# Output of a DFT surrogate (not calculations)

## CaCoP5 (P4/mmm)
ML-r2SCAN results
interband ε2 (0.5 eV): 17.0

## TiNb5Ru10P4 (P4/m)
ML-r2SCAN results
interband ε2 (0.5 eV): 26.2

## ordered Mg₀.₅Zn₀.₅NiSn (No. 62)
ML-r2SCAN results
interband ε2 (0.5 eV): 74

## Au8SnSi2 (C2/m)
ML-r2SCAN results
interband ε2 (0.5 eV): 103

## Al₃In₄ (No. 148)
ML-r2SCAN results
interband ε2 (0.5 eV): 231

## Cu₂Ga₂Zr₃Y₈Se₅O₄ (No. 5)
ML-r²SCAN+rVV10 results
interband ε2 (0.5 eV): 26.5

## Au₇Co₂Ga₄La₇Sr₂ (No. 71)
ML-r2SCAN results
interband ε2 (0.5 eV): 72

## Ru₆MnNb₅ (No. 71)
ML-r2SCAN results
interband ε2 (0.5 eV): 69

## Ga₂In₇Sb₂ (No. 221)
ML-r2SCAN results
interband ε2 (0.5 eV): 182

## L21 InNi₂U
ML-r2SCAN results
interband ε2 (0.5 eV): 74

## Mn2Pd6B (P4/mmm)
ML-r2SCAN results
interband ε2 (0.5 eV): 27.9

## VSc₂Zr₂C₄ (No. 146)
ML-r2SCAN results
interband ε2 (0.5 eV): 33.2

## Ni₉LaGe₄ (No. 140)
ML-r2SCAN results
interband ε2 (0.5 eV): 98

## InPtTe₄ (No. 12)
ML-r²SCAN+rVV10 results
interband ε2 (0.5 eV): 38.3

## Co₈Zr₃Sc (No. 160)
ML-r2SCAN results
interband ε2 (0.5 eV): 69

## YNiZn (Pbcm)
ML-r2SCAN results
interband ε2 (0.5 eV): 77

## LaCu2Au2 (C2/m)
ML-r2SCAN results
interband ε2 (0.5 eV): 65

## Ni14PtGe (Amm2)
ML-r2SCAN results
interband ε2 (0.5 eV): 115

## Pt₆Sn₅Ni₅Mn₄ (No. 225)
ML-r2SCAN results
interband ε2 (0.5 eV): 62

## BSn₂V (No. 5)
ML-r2SCAN results
interband ε2 (0.5 eV): 49

## LaPdSO (P4/nmm)
ML-r2SCAN results
interband ε2 (0.5 eV): 9.3

## Sr₂Pt₃SiAl₄ (No. 115)
ML-r2SCAN results
interband ε2 (0.5 eV): 73

## GaPt₄Ca₂As₃ (No. 115)
ML-r2SCAN results
interband ε2 (0.5 eV): 60

## ZnAu₂Al (No. 139)
ML-r2SCAN results
interband ε2 (0.5 eV): 30.0

## SrTiAl3 (Imma)
ML-r2SCAN results
interband ε2 (0.5 eV): 35.3

## SnIn₂Ir₂MnY₃ (No. 38)
ML-r2SCAN results
interband ε2 (0.5 eV): 62

## GaIrScMn (No. 119)
ML-r2SCAN results
interband ε2 (0.5 eV): 32.4

## NiAcSb (No. 186)
ML-r2SCAN results
interband ε2 (0.5 eV): 5.8

## Au₄Pt₂La₃ (No. 12)
ML-r2SCAN results
interband ε2 (0.5 eV): 58

## RuIr₃CuZn₄Mn₅ (No. 123)
ML-r2SCAN results
interband ε2 (0.5 eV): 56

## AuRh₃In₉Y (No. 6)
ML-r2SCAN results
interband ε2 (0.5 eV): 80

## La2MnPt6 (Fm-3m)
ML-r2SCAN results
interband ε2 (0.5 eV): 38.3